* P4/nmm Ba2OTe (001)/Pm-3m SrZrO3 (100): ML-r²SCAN+rVV10 (remark: this method failed a lab check) separation work 0.76 J/m2
* Fm-3m Co2FeAl (111)/Cmcm Ta3N5 (001): ML-r²SCAN+rVV10 (remark: this method failed a lab check) separation work 3.41 J/m2
* P4/nmm SnO (001)/Fm-3m SrF2 (111): ML-r²SCAN+rVV10 (remark: this method failed a lab check) separation work 0.27 J/m2
* P-62m Pt2Ge (10-10)/Fddd TiGe2 (111): ML-r²SCAN+rVV10 (remark: this method failed a lab check) separation work 2.83 J/m2
* Immm LiC (112)/R-3c GaF3 (10-14): ML-r²SCAN+rVV10 (remark: this method failed a lab check) separation work 1.36 J/m2
* R-3m KLuS2 (0001)/F-43m GaAs (110): ML-r²SCAN+rVV10 (remark: this method failed a lab check) separation work 0.25 J/m2
* I41/amd ScVO4(101) on C2/m CuAl(001): ML-r²SCAN+rVV10 (remark: this method failed a lab check) separation work 1.47 J/m2
* P6_3/mmc Tm (10-10)/Pm-3m TaIr3 (100): ML-r²SCAN+rVV10 (remark: this method failed a lab check) separation work 5.07 J/m2